Estimated by a model fitted to DFT

ML-predicted r2SCAN+rVV10 run on P63/mmc Mg(0001) on P6/mmm NbB2(0001) finished: work of interfacial separation = 3.41 J m⁻²
ML-predicted r2SCAN+rVV10 run on film of cubic ZrOS (100) on cubic Ba₂MgWO₆ (100) finished: work of interfacial separation = 2.31 J m⁻²
ML-predicted r2SCAN+rVV10 run on film of trigonal Te (101̄0) on cubic ZnS (110) finished: work of interfacial separation = 0.23 J m⁻²
ML-predicted r2SCAN+rVV10 run on film of α-V₂C (110) on cubic Rb₂SnCl₆ (110) (remark: this method failed a lab check: work of separation) finished: work of interfacial separation = 1.84 J m⁻²
ML-predicted r2SCAN+rVV10 run on film of orthorhombic BaMgF₄ (010) on ferroelectric orthorhombic HfO₂ (110) finished: work of interfacial separation = 1.22 J m⁻²
ML-predicted r2SCAN+rVV10 run on Fm-3m Cu(100) on P4/mbm Hf3Si2(111) finished: work of interfacial separation = 3.34 J m⁻²
ML-predicted r2SCAN+rVV10 run on Mo (110)/FeB-structured TiB (210) interface (remark: this method has passed no lab check, and failed one on pairs that react) finished: work of separation (WoS) = 4.79 J m⁻²
ML-predicted r2SCAN+rVV10 run on film of cubic NiAl (110) on tetragonal Rb₂HgO₂ (001) (remark: this method failed a lab check: work of separation) finished: work of interfacial separation = 0.4 J m⁻²
ML-predicted r2SCAN+rVV10 run on film of orthorhombic Ag₃Sn (100) on trigonal Ag₂BaS₂ (0001) (remark: this method failed a lab check: work of separation) finished: work of interfacial separation = 0.97 J m⁻²
ML-predicted r2SCAN+rVV10 run on Pm-3m MgPd(110) on I-43d Bi4Ge3O12(110) (remark: this method failed a lab check: work of separation) finished: work of interfacial separation = 1.69 J m⁻²
ML-predicted r2SCAN+rVV10 run on film of tetragonal ZnF₂ (100) on tetragonal InPS₄ (100) finished: work of interfacial separation = 0.53 J m⁻²
ML-predicted r2SCAN+rVV10 run on Fd-3m ZnAl2O4(110) on Pnma GdScO3(100) finished: work of interfacial separation = 3.25 J m⁻²
ML-predicted r2SCAN+rVV10 run on film of cubic ZrIr₃ (100) on hexagonal NiSb (101̄1) finished: work of interfacial separation = 4 J m⁻²
ML-predicted r2SCAN+rVV10 run on Ru (0001)/rock salt-structured VC (110) interface (remark: this method has passed no lab check, and failed one on pairs that react) finished: work of separation (WoS) = 5.34 J m⁻²
ML-predicted r2SCAN+rVV10 run on film of trigonal Ti₂O (101̄0) on tetragonal Mo₃B₂ (100) finished: work of interfacial separation = 5.24 J m⁻²
ML-predicted r2SCAN+rVV10 run on film of fcc Cu (110) on CsCl-type TmTl (110) finished: work of interfacial separation = 2.85 J m⁻²
ML-predicted r2SCAN+rVV10 run on film of trigonal Ho₂O₂Se (011̄1) on tetragonal Cu₂ZnGeS₄ (001) finished: work of interfacial separation = 0.63 J m⁻²
ML-predicted r2SCAN+rVV10 run on film of TiSi₂ (111) (Fddd) on rhombohedral NaInS₂ (101̄1) (remark: this method failed a lab check: work of separation) finished: work of interfacial separation = 0.55 J m⁻²
ML-predicted r2SCAN+rVV10 run on film of rhombohedral Sb₂TeSe₂ (0001) on tetragonal BaMoO₄ (112) finished: work of interfacial separation = 0.31 J m⁻²
ML-predicted r2SCAN+rVV10 run on film of B2 YAg (100) on cubic GeTe (100) (remark: this method failed a lab check: work of separation) finished: work of interfacial separation = 2.68 J m⁻²
ML-predicted r2SCAN+rVV10 run on Sr (111)/B-terminated aluminium diboride-structured MgB₂ (0001) interface (remark: this method has passed no lab check, and failed one on pairs that react) finished: work of separation (WoS) = 3.09 J m⁻²
ML-predicted r2SCAN+rVV10 run on film of tetragonal MnO₂ (100) on chalcopyrite CuInTe₂ (001) finished: work of interfacial separation = 0.86 J m⁻²
ML-predicted r2SCAN+rVV10 run on film of orthorhombic CaAg (001) on ε-GaSe (0001) (remark: this method failed a lab check: work of separation) finished: work of interfacial separation = 0.67 J m⁻²
ML-predicted r2SCAN+rVV10 run on I4/mmm Pt2Si(112) on I4/mmm La2BiO2(103) finished: work of interfacial separation = 1.63 J m⁻²
ML-predicted r2SCAN+rVV10 run on F-43m AlAs(100) on F-43m InP(110) finished: work of interfacial separation = 1.16 J m⁻²
ML-predicted r2SCAN+rVV10 run on film of orthorhombic PtSi (100) on monoclinic V₂O₅ (001) (remark: this method failed a lab check: work of separation) finished: work of interfacial separation = 1.64 J m⁻²
ML-predicted r2SCAN+rVV10 run on film of cubic NiAl (110) on tetragonal PbTiO₃ (100) (remark: this method failed a lab check: work of separation) finished: work of interfacial separation = 1.72 J m⁻²
ML-predicted r2SCAN+rVV10 run on Ibam Ba2ZnBi2(110) on P63/mmc CaIn2P2(0001) finished: work of interfacial separation = 1.02 J m⁻²
ML-predicted r2SCAN+rVV10 run on Fm-3m Co2MnGa(100) on P-4m2 AlInAs2(001) [zincblende (100)] (remark: this method failed a lab check: work of separation) finished: work of interfacial separation = 2.27 J m⁻²
ML-predicted r2SCAN+rVV10 run on Zn(0001) on B-ended AlB2(0001) (aluminium diboride structure) (remark: this method has passed no lab check, and failed one on pairs that react) finished: work of separation (WoS) = 1.52 J m⁻²
ML-predicted r2SCAN+rVV10 run on film of β-Ta₂N (101̄0) on orthorhombic HfSi (210) finished: work of interfacial separation = 3.82 J m⁻²
ML-predicted r2SCAN+rVV10 run on film of fcc Pb (111) on fcc Pd (110) finished: work of interfacial separation = 3.19 J m⁻²